Q: What does ML-DFT-r2SCAN give for SrGe(PO4)2 in P1?
A: The pressure coefficient of the band gap dE_g/dP is 73 meV/GPa.

Q: What does ML-DFT-r2SCAN give for Mg6RhAu5 in Cmmm?
A: The bulk/shear modulus ratio is 3.04.

Task: estimate the ML-DFT-r2SCAN result for Ru5In2SiC2 in P4/mbm.
Answer: spin polarization of the current 8 %

Task: estimate the ML-r2SCAN+U shifted to the HSE06 gap result for HgIF6 in P-1.
Answer: direct absorption onset at α = 10 μm⁻¹ 3.59 eV

Q: What does ML-r2SCAN+U give for Sr3FeVReO9 in P4mm (300 K)?
A: The percentage of κ_lat carried by phonon coherences is 12.2.

Q: What does ML-DFT-r2SCAN give for MgZr2S3 in Pnma?
A: The interband imaginary permittivity ε″ at 2 eV is 10.2.

Q: What does ML-DFT-r2SCAN give for Y3ZnC in P-1?
A: The predicted energy gap including spin-orbit interaction is 0.00 eV.

Task: estimate the ML-r2SCAN+rVV10 result for NaAuS2 in C2/c.
Answer: vibrational free energy at 50 K 33.2 meV/atom

Q: What does ML-DFT-r2SCAN give for RbAcW2O8 in P-3m1?
A: The electron effective mass along the c axis is 3.0 m0.

Task: estimate the ML-DFT-r2SCAN result for BaSi4Te3Mo3Os3 in P4/nmm.
Answer: C13 37 GPa

Q: What does ML-DFT-r2SCAN give for Ga9CuRh2 in Pmmn?
A: The interband imaginary permittivity ε″ at 1.25 eV is 38.9.

Q: What does ML-DFT-HSE06 give for interstitial O in Sc2W3O12 in Pbcn (remark: further charges may be stable)?
A: The (0/1+) charge transition level below the CBM is 4.77 eV.

Task: estimate the ML-r2SCAN+rVV10 result for tetragonal AlInP2(112) [zincblende (110)] on a cubic Ge(111) substrate.
Answer: interface dipole -0.23 eV

Task: estimate the ML-DD-RSH-CAM result for interstitial Zr in Al2ZrO5 in Pnnm (remark: further charges may be stable).
Answer: (1-/0) charge transition level below the CBM 1.23 eV

Q: What does ML-DFT-r2SCAN give for Ti14V11Ge9Mo in P4/mmm?
A: The Fermi-level DOS including spin-orbit effects is 0.76 per eV per atom.

Task: estimate the ML-DFT-r2SCAN result for TiSnMoO7 in P21/c.
Answer: h⁺ polaron binding energy 289 meV